Task: estimate the ML-DFT-r2SCAN result for GdY₃(PO₄)₄ (space group P4̄2₁m, No. 113).
Answer: RI 1.77